crystal	symmetry	functional	volume per atom [Å³/atom]
CaSnN2	I41/amd	ML-r²SCANh	12.9
ZrMg$_{3}$SbN$_{5}$	P2$_{1}$	ML-r²SCAN+rVV10	12.4